A fitted model's guesses for possibly hypothetical materials (not calculations)

- Th3Mg9Pd4Ru8 [Cc], (31-1) surface: ML-r²SCAN surface energy 1.45 J/m²
- Sn2Be2IF7 [P6_3/m, hexagonal]: ML-r2SCAN+rVV10 bulk modulus 26.5 GPa
- amorphous Si23Se14Ga12S51: ML-r2SCAN+D3 (remark: a learned potential made the glass) estimated gap without tail states 2.47 eV
- ScSbTe3 [R3m]: ML-r2SCAN and r2SCAN+rVV10 static dielectric constant 45.5
- ordered Zr0.75Ti0.25O2 [P2_1, monoclinic], substitutional aluminum impurity at the oxygen site (AlO): ML-HSE (remark: further charges may be stable) transition level above valence band (+1/0) 3.80 eV
- MnLiSe2 [Fd-3m, cubic], (110) surface plane: ML-r2SCAN+rVV10 surface energy 0.60 J/m²
- Sn3AlAg2Ge3 [P6_3/mmc, hexagonal]: ML-GGA-PBEsol bulk modulus 67 GPa
- BeZn4S5 [I-4m2, tetragonal], substitutional lithium impurity at the beryllium site (LiBe), in the growth that favours it most: ML-r2SCAN with HSE06 band edges (remark: further charges may be stable) formation energy with Fermi level in mid gap -0.44 eV
- melt-quenched amorphous S29Si26Ga24Ge21: ML-r2SCAN+rVV10 (remark: a learned potential made the glass) density 3.75 g/cm³
- C18H16F4N2 [P-1, triclinic], at 300 K: ML-r2SCAN+rVV10 isotopically pure lattice thermal conductivity 1.68 W/(m K)
- PrPt2(110) (Fd-3m)/ZrS3(001) (P2_1/m) Schottky contact: ML-r2SCAN+rVV10 with HSE06 band edges (remark: this method failed a lab check; 4f levels left out) electron barrier 0.16 eV
- SrZnO2 [Cmcm]: ML-r2SCAN+U shear modulus 51 GPa
- melt-quenched amorphous GeO2-SiO2 (molar ratio 54:46): ML-r²SCAN (remark: a learned potential made the glass) static dielectric constant 4.67
- C10H18O2 [P2_1, monoclinic]: ML-r2SCAN+rVV10 shear modulus 5.9 GPa
- CsH [Fm-3m, cubic], (100) surface plane, from the bulk band edges: ML-HSE ionization potential 3.72 eV
- Ag(111) (Fm-3m)/MoO3(100) (Pnma) interface: ML-r2SCAN+rVV10 (remark: this method failed a lab check) work of separation 0.76 J/m²